# Estimates from a network trained on simulations for known or invented materials (not calculations)

When Ag2TcF6 [R-3] is calculated with ML-r2SCAN+rVV10, the hole mass is 10.3 m_e.
When TaON(100) [P2$_{1}$/c] covered by SiGe(110) [F$\bar{4}$3m] is calculated with ML-r2SCAN+rVV10 with HSE06 band edges, the valence offset (film less substrate) is 2.61 eV.
When VCuKRbTe$_{4}$ [P2/c] is calculated with ML-r2SCAN, the electronic permittivity is 7.54.
When a MgCu$_{3}$Lu$_{2}$(20$\bar{1}$) slab [Cm] is calculated with ML-r2SCAN, the surface energy is 1.22 J/m².
When ScCo2Ag3 [Cmcm] is calculated with ML-r2SCAN, the formation energy is 0.00 eV per atom.
When Ba-doped Pt at 400 K is calculated with ML-r2SCAN, the free energy of segregation to grain boundaries is -2.00 eV.
We ran ML-r2SCAN with HSE06 band edges on S$_{\mathrm{F}}$ in SrTiF$_{6}$ (strontium fluorotitanate) [P2/c] (remark: further charges may be stable) and found that its transition level above valence band (+1/0) is 3.88 eV.
When the KTa0.25Sb0.75O3/YAl0.75Sc0.25O3 heterojunction on BiAl0.75Sc0.25O3(001) is calculated with an ML model of a dielectric-dependent hybrid+SOC (remark: this method failed a lab check), the electron barrier from the first layer into the second is 3.76 eV.